Surrogate-model predictions

At the estimated HSE06 level, a nearest-neighbor pair of a W_Mo substitution and aluminum on the molybdenum site in 2H-MoS2 (space group P63/mmc) shows a binding energy (positive if they attract) (Fermi level at the conduction band's bottom) of -0.17 eV.
According to ML-estimated HSE06, interstitial Cu and Be at an interstitial site on neighbouring sites in monoclinic HfO2 has a binding energy at E_F = the host's own trapped hole's level of -1.22 eV.
According to ML-HSE06, the C-on-N substitution in the first coordination shell of a single Zr atom replacing Ga in α-GaN has a binding energy (positive if they attract) (C_N(-1) + Zr_Ga(+1) → C_N–Zr_Ga(0)) of 0.5 eV.
At the surrogate HSE06 level, a complex of the V_N defect and a single Cl atom replacing N at nearest-neighbour separation in wurtzite AlN (space group P63mc) shows a binding energy (positive if they attract) (between neutral defects) of 2.34 eV.
At the ML-predicted HSE06 level, As on the O site next to Si substituting for Al in corundum (Al2O3) shows a binding energy for As_O(+1) + Si_Al(+1) → As_O–Si_Al(+2) of 0.11 eV.
According to estimated HSE06, the nearest-neighbour pair of Te at a site normally held by Si and a single Ga atom replacing Si in 4H-SiC has a binding energy evaluated at the valence band's top of 0.68 eV.
At the ML-HSE06 level, a complex of Nb replacing a Zr atom and substitutional W on the Zr sublattice in monoclinic ZrO2 shows a pair binding energy for a Fermi level at the host's own trapped hole's level of -0.14 eV.
According to ML-HSE06, an extra, interstitial Co atom next to interstitial H in silicon has a pair binding energy (Co_i(+1) + H_i(-1) → Co_i–H_i(0)) of 1.27 eV.
According to estimated HSE06, the nearest-neighbour configuration of the V_N defect and N substituting for O in orthorhombic Si2N2O has a binding energy with pair and constituents neutral of 2.22 eV.
At the surrogate HSE06 level, C on the O sublattice and La on the Ge sublattice on neighbouring sites in alpha-quartz GeO2 shows an equilibrium binding energy at the host's own trapped hole's level of 3.2 eV.
According to ML-estimated HSE06, C on Si's site next to Zr on Si's site in β-Si3N4 has a binding energy in the neutral charge state of 0.73 eV.
According to ML-predicted HSE06, a complex of a Fe_Si substitution and Hf on the Si site in low quartz (SiO2) has a pair binding energy at total charge -1 of -0.01 eV.
At the ML-predicted HSE06 level, barium at a boron site paired with substitutional germanium on the boron sublattice in cubic BN shows an energy lowering upon pairing, Ba_B(-1) + Ge_B(-1) → Ba_B–Ge_B(-2) of 0.24 eV.
According to ML-estimated HSE06, copper in place of one hafnium atom paired with substitutional zinc on the silicon sublattice in zircon-type HfSiO4 has a charge-neutral pair binding energy of 1.17 eV.